# Surrogate-model predictions for possibly hypothetical materials

ML-r2SCAN gives Hg3AsSe4Br in P63mc, #186 a largest shear thickness coupling k2 of 0 %.
ML-r2SCAN predicts that GdZnPO in R-3m has a hydrostatic bulk modulus of 107 GPa.